Estimated by a model fitted to DFT

{"compound": "ZrO2", "system": "substitutional B on the Zr sublattice diffusing with a Zr vacancy with charge -5, tetragonal", "method": "surrogate r2SCAN", "migration barrier [eV]": 2.37}